Surrogate-model predictions:

an ML model of the study of adsorption in HSE06 (starting from r²SCAN's structures) run on ZnInAsTe (P-421c), (001) surface finished: E_ad of S using HSE06 = 0.61 eV
an ML model of a dielectric-dependent hybrid + spin-orbit coupling run on β-AlIn0.25Ga0.75O3/β-Al0.5In0.25Ga1.25O3 on β-Al0.5In0.5GaO3(010) (remark: this method failed a lab check) finished: barrier height for holes going from β-AlIn0.25Ga0.75O3 to β-Al0.5In0.25Ga1.25O3 = -0.18 eV
ML-r²SCAN run on cubic ordered Cd0.25Zn0.75S (No. 215), (100)-oriented surface finished: ionization energy = 6.00 eV
ML-r²SCAN+rVV10 with HSE06 band edges run on R3m GeTe(11-20) on Pm-3m BaSnO3(100) finished: barrier height for holes going from GeTe to BaSnO3 = 2.87 eV
ML-HSEsol run on monoclinic ordered GaSb0.3As0.5P0.2 (No. 14) finished: ε_∞ = 11.7
ML-r²SCAN run on monoclinic BiCu6S6 (No. 8) (remark: without LO-TO splitting) finished: highest-frequency Γ mode without LO–TO splitting = 348 cm-1
an ML model of a learned potential run on melt-quenched amorphous GeSiSbSeS (atomic ratio Ge:Si:Sb:Se:S = 32:10:10:27:21) finished: dens. = 3.94 g/cm3
ML-r²SCAN+rVV10 with HSE06 band edges run on F-43m InSb(110) on P63/mmc MoTe2(0001) finished: barrier height for holes going from InSb to MoTe2 = 0.52 eV